According to ML-r2SCAN with HSE06 band edges, C(i) in KC2O2N5 [P-1, #2] (remark: further charges may be stable) has a (0/+) donor level above the valence band of 1.42 eV.
According to ML-r2SCAN+rVV10 with HSE06 band edges, Al(Mg) in MgCd3S4 [P-43m, #215] (remark: further charges may be stable) has a (0/+) donor level above the valence band of 2.65 eV.